Estimated by a model fitted to DFT

Formula; Functional; Remark; Work of separation [J/m²]
Fm-3m TiC(100) on P4132 Mo3Al2C(100); ML-r2SCAN+rVV10; -; 3.44
P-3m1 HfTe2(0001) on I4/mmm SrO2(001); ML-r2SCAN+rVV10; this method failed a lab check: work of separation; 0.33
P6_3/mmc Zn(0001)/Fm-3m CaF2(111) interface; ML-r2SCAN+rVV10; this method failed a lab check: work of separation; 0.43
P6_3/mmc La(0001)/Fm-3m Cs2PbCl6(111) interface; ML-r2SCAN+rVV10; this method failed a lab check: work of separation; 2.44
P4/mmm BaNb4O6(001) on Cmc21 Sr2Nb2O7(010); ML-r2SCAN+rVV10; this method failed a lab check: work of separation; 1.15
Ag(001) on In2O3(11−20) (corundum structure); ML-r2SCAN+rVV10; this method failed a lab check: a work of adhesion's change between two substrates; 1.12
I4/mmm In(110)/P6_3/mmc Cd(10-11) interface; ML-r2SCAN+rVV10; -; 1.12
I4/m Ti5Te4(110)/R-3m PdCoO2(01-15) interface; ML-r2SCAN+rVV10; -; 2.57
R-3m Bi2Te2Se(0001)/P-3m1 CaCd2As2(0001) interface; ML-r2SCAN+rVV10; -; 0.5
Pm-3m CoAl(110)/P6/mmm LaCu2(10-11) interface; ML-r2SCAN+rVV10; -; 2.84
R-3m LiPb(11-20) on C2/m NbTe2(10-1); ML-r2SCAN+rVV10; -; 0.48
P4/nmm BaHCl(001) on P63mc BeO(10-10); ML-r2SCAN+rVV10; -; 0.81